Approximate values from a learned model for possibly hypothetical materials.

With ML-r2SCAN meta-GGA, we obtain for Co₃Ta on a SiO₂ substrate (remark: a learned potential made the glass) an ideal work of separation with unrelaxed surfaces of 1.37 J m-2. Calculations on crystalline Re on amorphous HfSiO4 with ML-r2SCAN meta-GGA (remark: a learned potential made the glass) yield an ideal work of separation with unrelaxed surfaces of 1.24 J m-2.